Estimated by a model fitted to DFT

wurtzite AlN in P63mc, Cd on Al's site next to Si on Al's site
functional: estimated hybrid DFT (HSE06)
E_b (energy released on pairing) for Fermi energy at mid-gap: 0.68 eV

monoclinic ZrO2 in P21/c, As on Zr's site next to Ca on Zr's site
functional: ML-hybrid DFT (HSE06)
E_b (energy released on pairing) for (As_Zr–Ca_Zr)¹⁺ from As_Zr¹⁺ + Ca_Zr⁰: 0.78 eV